Estimated by a model fitted to DFT

When a nearest-neighbor pair of interstitial H and interstitial Fe in B4 ZnO is calculated with ML-predicted HSE06 (remark: shallow levels aren't counted), the +3/+2 ionization level above the VBM is 0.84 eV.
When a hydrogen interstitial beside a hafnium atom occupying a gallium site in wurtzite GaN (P63mc) is calculated with surrogate HSE06, the binding energy at E_F = mid-gap is -0.27 eV.
When an extra, interstitial H atom paired with an extra, interstitial N atom in InGaZnO4 (P2/m) (an ordered alloy) is calculated with ML-HSE06 (remark: shallow levels aren't counted), the position of the +1/0 level above the VBM is 1.36 eV.
We ran estimated HSE06 hybrid DFT on vanadium (V, which isn't a vacancy) on Si's site next to interstitial O in zinc-blende SiGe (F-43m) (an ordered alloy) and found that its binding energy Eb (vanadium(Si) (q = -1) + O(i) (q = 0) -> (vanadium(Si)-O(i)) (q = -1), positive if bound) is 0.46 eV.
We ran surrogate r2SCAN on Co(i) [+3] in ZnTe (F-43m) (zinc-blende) and found that its kinetic barrier to long-range diffusion is 0.84 eV.
When a single S atom replacing O with one Te atom in place of a host O atom as its nearest neighbour in corundum (Al2O3) is calculated with ML-estimated HSE06 (remark: shallow levels aren't counted), the ε(+2/+1) − E_V is 2.26 eV.
When the Zr monovacancy in the first coordination shell of one Sn atom in place of a host Zr atom in monoclinic ZrO2 is calculated with estimated HSE06, the binding energy (positive if they attract) (Sn_Zr(0) + v_Zr(0) → Sn_Zr–v_Zr(0)) is 0.18 eV.
We ran estimated HSE06 on K on Al's site next to interstitial H in wurtzite AlN (P63mc) (remark: shallow levels aren't counted) and found that its energy of the +1/0 transition above the valence band top is 1.13 eV.
When zirconium in place of one boron atom beside a beryllium atom occupying a boron site in h-BN is calculated with ML-predicted HSE06 (remark: shallow levels aren't counted), the transition level for -1/-2 relative to the VBM is 5.14 eV.
We ran surrogate HSE06 on a gallium atom occupying an oxygen site next to titanium at an yttrium site in bixbyite Y2O3 and found that its binding energy (positive if they attract) (Fermi level at mid-gap) is 1.29 eV.
When the 1NN complex of a single La atom replacing Zr with the C_Zr substitutional defect in HfZrO4 (Pc) (an ordered alloy) is calculated with estimated HSE06 (remark: shallow levels aren't counted), the transition level below conduction band (+2/+1) is 4.82 eV.
When a complex of the As monovacancy and an extra Li atom between lattice sites at nearest-neighbour separation in zinc-blende BAs is calculated with estimated HSE06 (remark: shallow levels aren't counted), the location of ε(+1/0) above the valence band edge is 0.54 eV.
When the nearest-neighbour pair of an extra Na atom between lattice sites and Te substituting for P in zinc-blende GaP is calculated with ML-estimated HSE06, the fixed-charge binding energy for Te_P(+1) + Na_i(+1) + 2 e⁻ → Te_P–Na_i(0) is -0.19 eV.
We ran ML-predicted HSE06 on C at an interstitial site paired with substitutional O on the In site at nearest-neighbour distance in bixbyite In2O3 and found that its neutral-state association energy is 4.55 eV.
We ran ML-estimated HSE06 on the F_i defect in the first coordination shell of an extra N atom between lattice sites in α-quartz SiO2 (remark: shallow levels aren't counted) and found that its transition level above valence band (+1/0) is 1.96 eV.
When the Mn interstitial and the C_Mg substitutional defect side by side in rock-salt MgO is calculated with estimated HSE06, the pair binding energy for a Fermi level at the valence band's top is -1.07 eV.
We ran ML-estimated HSE06 on the first-neighbour pair formed by the Li interstitial and the Fe_Hf substitutional defect in baddeleyite-type HfO2 and found that its energy gain upon Fe_Hf(-1) + Li_i(+1) → Fe_Hf–Li_i(0) is 0.68 eV.
We ran ML-estimated HSE06 on one Sb atom in place of a host Ge atom adjacent to a single Au atom replacing Ge in germanium (remark: shallow levels aren't counted) and found that its 0/-1 level, VBM-referenced is 0.4 eV.
We ran ML-HSE06 on Ag on Ca's site next to La on Ca's site in CaF2 (Fm-3m) and found that its association energy for Ag_Ca(-1) + La_Ca(+1) → Ag_Ca–La_Ca(0) is 0.59 eV.
When a Be_C substitution next to K substituting for C in 4H-SiC is calculated with estimated HSE06 (remark: shallow levels aren't counted), the thermodynamic charge transition level (+2/+1) from the valence band is 0.85 eV.
We ran ML-estimated HSE06 on a complex of a bromine atom occupying a tellurium site and iodine on the tellurium site in zinc-blende CdTe (F-43m) (remark: shallow levels aren't counted) and found that its transition level above valence band (+2/0) is 1.46 eV.
We ran ML-predicted HSE06 on the As_Ga-V_Ga pair in ZB GaAs (remark: shallow levels aren't counted) and found that its ε(+1/0) referenced to the valence band edge is 0.09 eV.
When vacancy-assisted Lu on C sites (with V_C) in the +3 charge state in diamond is calculated with ML-estimated r2SCAN, the diffusion barrier is 7.44 eV.
When vacancy-mediated Ca_Ga (V_Ga partner) with charge +2 in GaSb (F-43m) (zinc-blende) is calculated with ML-HSE06, the migration energy is 1.85 eV.
We ran estimated HSE06 on substitutional Sc on the La sublattice paired with Sr substituting for La in hexagonal La2O3 and found that its binding energy (positive if they attract) (Fermi level at mid-gap) is 0.14 eV.
We ran ML-estimated r2SCAN on O migration by the vacancy mechanism in TiN (Fm-3m) (rock-salt, on Ti's site, paired with a vacancy of Ti) and found that its hopping barrier for long-range diffusion is 4.33 eV.
We ran ML-HSE06 on substitutional Li on the Al site immediately neighbouring Ag on the Al sublattice in B3 AlAs and found that its pair binding energy (Ag_Al(-1) + Li_Al(-2) → Ag_Al–Li_Al(-3)) is -0.38 eV.
When interstitial vanadium diffusion in zircon-type HfSiO$_4$ (I4$_1$/amd) (5+ charge state) is calculated with ML-DFT-HSE06, the migration barrier is 1.08 eV.
We ran ML-HSE06 on a Sc atom occupying a Ga site next to Sr replacing a Ga atom in In0.5Ga0.5As, with In and Ga in alternate (001) planes (the real alloy is mostly random) and found that its energy released by the reaction Sc_Ga(0) + Sr_Ga(-1) → Sc_Ga–Sr_Ga(-1) is -0.05 eV.
When Hf on Ni moving with a neighbouring V_Ni in NiSi2 (Fm-3m) (fluorite-type) is calculated with surrogate r2SCAN, the long-range migration barrier is 2.94 eV.
We ran estimated HSE06 on a Ca_Ga substitution next to Mo replacing a Ga atom in β-Ga2O3 and found that its binding energy (positive if they attract) (Ca_Ga(-1) + Mo_Ga(+3) → Ca_Ga–Mo_Ga(+2)) is 1.31 eV.
When the Cl interstitial in the first coordination shell of Ga substituting for N in sinoite (Si2N2O) is calculated with estimated HSE06, the neutral binding energy is 1.91 eV.